Ti3GeO8 [P21]
functional: ML-DFT-r2SCAN
remark: without LO-TO splitting
ω_max(Γ): 834 cm-1

trigonal Na2SO3 (sodium sulphite) [P-3, trigonal]
functional: ML-DFT-HSE06
remark: without LO-TO splitting
ω_max(Γ): 1044 cm-1

Tl6MoO12 [R-3]
functional: ML-DFT-r2SCAN
remark: without LO-TO splitting
ω_max(Γ): 727 cm-1

trigonal KSrAlF6 [P-31c, trigonal]
functional: ML-DFT-r2SCAN
remark: without LO-TO splitting
ω_max(Γ): 632 cm-1

tetragonal HgMgSi2As4 [I-4, tetragonal]
functional: ML-HSEsol
remark: without LO-TO splitting
ω_max(Γ): 403 cm-1

monoclinic K2CoAgH6 [P2_1, monoclinic]
functional: ML-DFT-r2SCAN
remark: without LO-TO splitting
ω_max(Γ): 1931 cm-1

Li2Sc2ZnCl10 [P-1]
functional: ML-r2SCAN+rVV10
remark: without LO-TO splitting
ω_max(Γ): 382 cm-1

triclinic Zn(PH3)CO3 [P-1, triclinic]
functional: ML-r2SCAN+rVV10
remark: without LO-TO splitting
ω_max(Γ): 3234 cm-1

triclinic CaCd3Te4Mo2S6 [P-1, triclinic]
functional: ML-r2SCAN+rVV10
remark: without LO-TO splitting
ω_max(Γ): 445 cm-1

rhombohedral YFe3O6 [R-3, rhombohedral]
functional: ML-DFT-r2SCAN
remark: without LO-TO splitting
ω_max(Γ): 673 cm-1

rhombohedral TlGdSe2 [R-3m, rhombohedral]
functional: ML-r2SCAN+rVV10
remark: without LO-TO splitting
ω_max(Γ): 166 cm-1

cubic Na4Be3(AsO4)3Cl [P-43n, cubic]
functional: ML-DFT-r2SCAN
remark: without LO-TO splitting
ω_max(Γ): 980 cm-1

tetragonal Bi2O(SO4)2 [P4_12_12, tetragonal]
functional: ML-DFT-r2SCAN
remark: without LO-TO splitting
ω_max(Γ): 1198 cm-1

Ba3FeWO7 [P21/c]
functional: ML-r2SCAN+U
remark: without LO-TO splitting
ω_max(Γ): 787 cm-1

triclinic Li4P4O8N4H4·4H2O [P-1, triclinic]
functional: ML-DFT-r2SCAN
remark: without LO-TO splitting
ω_max(Γ): 3515 cm-1

tetragonal AgSnAlO4 [I-4, tetragonal]
functional: ML-r2SCAN+U
remark: without LO-TO splitting
ω_max(Γ): 829 cm-1

tetragonal FeRhWO6 [P4_2nm, tetragonal]
functional: ML-r2SCAN+U
remark: without LO-TO splitting
ω_max(Γ): 836 cm-1

orthorhombic Ca3Pb2Br3Cl7 [Pnma, orthorhombic]
functional: ML-r2SCAN+rVV10
remark: without LO-TO splitting
ω_max(Γ): 264 cm-1

triclinic NaFe2Nb3S12 [P-1, triclinic]
functional: ML-r2SCAN+U
remark: without LO-TO splitting
ω_max(Γ): 508 cm-1

trigonal TmAl2Ge2 [P-3m1, trigonal]
functional: ML-DFT-r2SCAN
remark: without LO-TO splitting
ω_max(Γ): 302 cm-1

rhombohedral CaY2ThO6 [R3, rhombohedral]
functional: ML-DFT-r2SCAN
remark: without LO-TO splitting
ω_max(Γ): 601 cm-1

monoclinic MoP2O6 [P2_1/m, monoclinic]
functional: ML-DFT-r2SCAN
remark: without LO-TO splitting
ω_max(Γ): 1269 cm-1

CrSe2F9 [C2]
functional: ML-r2SCAN+U
remark: without LO-TO splitting
ω_max(Γ): 695 cm-1

orthorhombic KNaLiP7 [Pbca, orthorhombic]
functional: ML-DFT-r2SCAN
remark: without LO-TO splitting
ω_max(Γ): 498 cm-1